Estimated by a model fitted to DFT

With surrogate r2SCAN+rVV10, we obtain for a Sc (0001) coating on Ti-terminated Ti<sub>2</sub>GaC (0001) (remark: this method has passed no lab check, and failed one on pairs that react) an ideal work of separation (W<sub>sep</sub>) of 3.24 J/m^2.
Calculations on AgMg(110) on MgB2(10−11) (aluminium diboride structure) with surrogate r2SCAN+rVV10 (remark: this method has passed no lab check, and failed one on pairs that react) yield an ideal work of separation (W<sub>sep</sub>) of 1.81 J/m^2.